Machine-learning estimates, not calculations

gallium(III) nitride, complex of a F dopant on a N site and a K dopant on a Ga site
functional: surrogate HSE06 hybrid DFT
remark: shallow levels aren't counted
(2+/+) defect level above the top of the valence band: 0.23 eV

beta-Si3N4 (space group P63/m), O on N's site next to Zn on Si's site
functional: surrogate HSE06 hybrid DFT
remark: shallow levels aren't counted
(0/−) defect level above the top of the valence band: 0.66 eV

m-hafnium dioxide, complex of a W dopant on a Hf site and the Cu interstitial
functional: ML-predicted HSE06 hybrid DFT
remark: shallow levels aren't counted
(2−/3−) defect level above the top of the valence band: 5.36 eV

HfZrO4 (space group Pc), Ti on Zr's site next to interstitial Co, an ordered alloy
functional: surrogate HSE06 hybrid DFT
remark: shallow levels aren't counted
(0/−) defect level above the top of the valence band: 4.33 eV

alpha-quartz silicon dioxide (space group P3_221), complex of a F dopant on an O site and a S dopant on an O site
functional: ML-predicted HSE06 hybrid DFT
remark: shallow levels aren't counted
(+/−) defect level above the top of the valence band: 5.11 eV

hafnon (hafnium orthosilicate), complex of a Ga dopant on a Si site and an In dopant on a Si site
functional: surrogate HSE06 hybrid DFT
remark: shallow levels aren't counted
(+/0) defect level above the top of the valence band: 0.4 eV

diamond cubic Si (space group Fd-3m), Zn on Si's site next to interstitial N
functional: surrogate HSE06 hybrid DFT
remark: shallow levels aren't counted
(+/0) defect level above the top of the valence band: 0.28 eV

wurtzite AlN (space group P63mc), P on Al's site next to a vacancy of N
functional: ML-predicted HSE06 hybrid DFT
remark: shallow levels aren't counted
(−/2−) defect level above the top of the valence band: 4.77 eV

α-aluminium oxide, complex of a Mn dopant on an Al site and a P dopant on an Al site
functional: ML-predicted HSE06 hybrid DFT
remark: shallow levels aren't counted
(3+/2+) defect level above the top of the valence band: 1.33 eV

monoclinic ZrO2 (space group P21/c), interstitial C next to interstitial H
functional: surrogate HSE06 hybrid DFT
remark: shallow levels aren't counted
(+/−) defect level above the top of the valence band: 3.18 eV

4H-SiC (space group P63mc), interstitial Li next to interstitial Si
functional: ML-HSE06 hybrid DFT
remark: shallow levels aren't counted
(0/−) defect level above the top of the valence band: 2.38 eV

β-gallia, complex of a Ti dopant on a Ga site and the Mn interstitial
functional: estimated HSE06 hybrid DFT
remark: shallow levels aren't counted
(4+/3+) defect level above the top of the valence band: 1.09 eV

cubic yttrium(III) oxide (space group Ia-3), complex of a Na dopant on an Y site and a Ti dopant on an Y site
functional: ML-HSE06 hybrid DFT
remark: shallow levels aren't counted
(+/0) defect level above the top of the valence band: 0.82 eV

cubic scandium(III) oxide, complex of a Re dopant on a Sc site and a Sc self-interstitial
functional: surrogate HSE06 hybrid DFT
remark: shallow levels aren't counted
(+/0) defect level above the top of the valence band: 4.57 eV

hexagonal boron nitride, complex of a Se dopant on a N site and a vacant N site
functional: ML-estimated HSE06 hybrid DFT
remark: shallow levels aren't counted
(2+/+) defect level above the top of the valence band: 1.92 eV

gallium(III) phosphide, complex of a Br dopant on a P site and a vacant Ga site
functional: ML-HSE06 hybrid DFT
remark: shallow levels aren't counted
(0/−) defect level above the top of the valence band: 0.49 eV